Surrogate-model predictions

[ML-predicted HSE06] wurtzite ZnO, Hf atom occupying a Zn site beside F on the O site: binding energy (positive if they attract) (Fermi level at mid-gap) = -1.19 eV
[surrogate HSE06] baddeleyite-type HfO2, substitutional W on the Hf sublattice beside substitutional B on the Hf sublattice: complex binding energy, B_Hf(-1) + W_Hf(0) → B_Hf–W_Hf(-1) = 0.24 eV
[ML-estimated HSE06] θ-Al2O3, Sc_Al-Sn_Al pair: binding energy in the neutral charge state = 0.13 eV
[ML-HSE06] β-Si3N4, I occupying one N site directly beside the Si vacancy: association energy for I_N(+2) + v_Si(-2) → I_N–v_Si(0) = 6.2 eV
[surrogate HSE06] wurtzite AlN (P63mc), C_N-Fe_Al complex: association energy for C_N(0) + Fe_Al(0) → C_N–Fe_Al(0) = 0.88 eV
[ML-HSE06] wurtzite GaN, Cu interstitial beside B on the Ga site: binding energy at E_F = mid-gap = 0.83 eV
[ML-HSE06] GaSb-I, Zn on Ga's site next to interstitial Na: energy released by the reaction Zn_Ga(-1) + Na_i(+1) → Zn_Ga–Na_i(0) = 0.32 eV
[ML-predicted HSE06] 4H-SiC, substitutional Al on the Si sublattice paired with a F_C substitution: neutral binding energy = 4.09 eV
[estimated HSE06] zinc-blende InP, substitutional strontium on the indium sublattice beside a Si_P substitution: complex binding energy, Si_P(-1) + Sr_In(-1) → Si_P–Sr_In(-2) = -0.53 eV
[ML-HSE06] ZB GaAs, O at a site normally held by As as a nearest neighbour of Mo on the Ga sublattice: complex binding energy, Mo_Ga(0) + O_As(-1) → Mo_Ga–O_As(-1) = 0.92 eV
[ML-estimated HSE06] c-BN, Si occupying one B site and Zr at a site normally held by B side by side: neutral-state association energy = 1.85 eV
[surrogate HSE06] diamond cubic Si (Fd-3m), Sb_Si-Fe_i complex: binding energy (positive if they attract) (Sb_Si(+1) + Fe_i(+1) → Sb_Si–Fe_i(+2)) = -0.4 eV
[estimated HSE06] beta-Ga2O3 (C2/m), nearest-neighbor pair of substitutional rhenium on the gallium sublattice and molybdenum in place of one gallium atom: reaction energy gain for Mo_Ga(0) + Re_Ga(0) → Mo_Ga–Re_Ga(0) = 0.25 eV
[ML-predicted HSE06] Hf0.5Zr0.5O2 in hafnia's polar orthorhombic form, with Hf and Zr in alternate (001) planes, Ca_Zr-I_O complex: Fermi-level-dependent binding energy at mid-gap = 0.81 eV
[ML-HSE06] cubic In2O3, Mo atom occupying an In site next to a Cl interstitial: stabilization energy of the pair in Mo_In(+1) + Cl_i(+1) → Mo_In–Cl_i(+2) = 0 eV
[surrogate HSE06] α-quartz SiO2, Sn substituting for Si paired with an extra N atom between lattice sites at nearest-neighbour distance: association energy for Sn_Si(0) + N_i(0) → Sn_Si–N_i(0) = 0.37 eV